Surrogate-model predictions

estimated DFT-HSE06 predicts that magnesium replacing hafnium paired with tellurium replacing oxygen in m-HfO2 (remark: shallow levels aren't counted) has a transition level above valence band (+2/0) of 2.19 eV.